Estimated by a model fitted to DFT

[estimated HSE06] θ-Al2O3, N_O-Cu_i pair (remark: shallow levels aren't counted): ε(+1/0) − E_V = 2.92 eV
[estimated HSE06] polar orthorhombic HfO2, first-neighbour pair formed by an extra Cr atom between lattice sites and the Li_i defect (remark: shallow levels aren't counted): +3/+2 ionization level above the VBM = 2.92 eV
[ML-estimated HSE06] 4H-SiC, C vacancy beside a Ga atom occupying a C site (remark: shallow levels aren't counted): location of ε(+2/+1) above the valence band edge = 0.47 eV
[surrogate HSE06] wurtzite AlN, nearest-neighbor pair of S at a N site and a P_Al substitution (remark: shallow levels aren't counted): energy of the +3/+1 transition above the valence band top = 2.82 eV